Machine-learning estimates, not calculations

| compound | method | remark | W_sep [J/m^2] |
|---|---|---|---|
| Pm-3m NdZn(111) on a Fm-3m Na2Te(111) substrate | ML-r2SCAN+rVV10 | this method failed a lab check: work of separation | 1 |